Estimated by a model fitted to DFT

CdTe, interstitial Co diffusion, q = +1 / ML-DFT-r2SCAN / migration barrier: 0.54 eV
rhombohedral LaAlO3 (#167), interstitial Ta diffusion, rhombohedral, q = +1 / ML-estimated DFT-r2SCAN / migration barrier: 1.49 eV
hexagonal Si3N4 (#176), vacancy-assisted diffusion of substitutional Se on N sites, β-phase, q = +2 / ML-predicted DFT-r2SCAN / migration barrier: 5.07 eV
hexagonal SiC (#186), vacancy-assisted diffusion of substitutional Lu on Si sites, 4H, q = +3 / ML-estimated DFT-r2SCAN / migration barrier: 4.7 eV
InGaZnO4 (P2/m), S migration by the interstitial mechanism, ordered crystalline, charge -2 / ML-DFT-HSE06 / migration barrier: 1.13 eV
orthorhombic NiSi (#62), vacancy-assisted diffusion of substitutional Cu on Si sites, orthorhombic / ML-DFT-r2SCAN / migration barrier: 1.66 eV
BeO (P63mc), P migration by the interstitial mechanism, wurtzite, charge -1 / ML-DFT-r2SCAN / migration barrier: 1.53 eV
Ge, vacancy-assisted diffusion of substitutional Cd on Ge sites, q = +2 / ML-predicted DFT-r2SCAN / migration barrier: 1.02 eV
YF3 (Pnma), As migration by the interstitial mechanism, orthorhombic, charge -1 / surrogate DFT-HSE06 / migration barrier: 0.59 eV
tetragonal TiO2 (#141), interstitial Se diffusion, anatase, q = +2 / ML-predicted DFT-r2SCAN / migration barrier: 1.19 eV
cubic Y2O3 (#206), interstitial Cu diffusion, bixbyite, q = +2 / ML-DFT-r2SCAN / migration barrier: 0.87 eV
cubic Y3Al5O12 (#230), interstitial Sn diffusion, garnet, q = +4 / surrogate DFT-r2SCAN / migration barrier: 1.67 eV
rhombohedral YOF (#166), interstitial Lu diffusion, rhombohedral, q = +1 / ML-predicted DFT-r2SCAN / migration barrier: 1.99 eV
monoclinic Ga2O3 (#12), vacancy-assisted diffusion of substitutional C on O sites, β-phase, q = -2 / estimated DFT-HSE06 / migration barrier: 3.66 eV
cubic Sc2O3 (#206), interstitial Ge diffusion, bixbyite, q = +4 / surrogate DFT-r2SCAN / migration barrier: 1.99 eV
ZnO, interstitial Mo diffusion, q = +4 / ML-DFT-r2SCAN / migration barrier: 1.32 eV
La2O3 (P-3m1), Co migration by the interstitial mechanism, hexagonal, charge +2 / estimated DFT-r2SCAN / migration barrier: 1 eV
Si, interstitial In diffusion, q = -1 / ML-DFT-r2SCAN / migration barrier: 1.01 eV
hexagonal WS2 (#194), interstitial Pd diffusion, bulk 2H, q = 0 / estimated DFT-r2SCAN / migration barrier: 1.15 eV
trigonal GeO2 (#152), interstitial C diffusion, α-quartz, q = 0 / ML-estimated DFT-HSE06 / migration barrier: 2.2 eV
tetragonal ZrO2 (#137), interstitial Sb diffusion, tetragonal, q = -1 / ML-predicted DFT-r2SCAN / migration barrier: 1.02 eV
orthorhombic HfO2 (#29), interstitial Ag diffusion, polar orthorhombic, q = -1 / surrogate DFT-r2SCAN / migration barrier: 1.12 eV
monoclinic Al2O3 (#12), interstitial C diffusion, θ-phase, q = 0 / ML-predicted DFT-HSE06 / migration barrier: 1.54 eV
GaN, interstitial Ru diffusion, q = +3 / ML-estimated DFT-r2SCAN / migration barrier: 2.02 eV